Estimates, from a fitted model

ML-estimated index n:
Li4Sn2N2O11: 1.76
Rb2W0.97Te0.03O4: 1.63
BaCa2As2: 2.79
CaFe2(PbO4)2 [C2/c]: 2.47
Fe0.19Co0.86Mn0.01Ge0.96H6O6: 1.69
Yb3Sc0.95Ti0.05O6: 1.95
Na3AgBr4: 1.72
Mg0.99Hg3.01Te4: 3.22